Calculated results with some random noise added

m-HfO2, Ba_Hf-S_O complex by approximate HSE06 (remark: Ba_Hf–S_O(+4) may not be converged) → transition level above valence band (+4/+2) 1.29 eV